Estimates, from a fitted model

# ML-estimated band gap [eV]; ML-estimated compression modulus [gigapascals]; ML-estimated highest phonon frequency [cm-1]
CeZn3As3 is 0.33 67 245
Ge0.94Se0.06 is 0.63 62 289
Lu0.6Tb0.4VO4 is 3.58 136 906
BaSiHgS4 (Ama2) is 3.39 36.5 555
Y2Zr2O7 is 4.80 167 781
PrMn2Al2P3O6 is 1.72 107 808
Cd0.51Hg0.49Te is 0.39 39.4 151
Bi2Zr2O6.95S0.05 is 3.04 117 770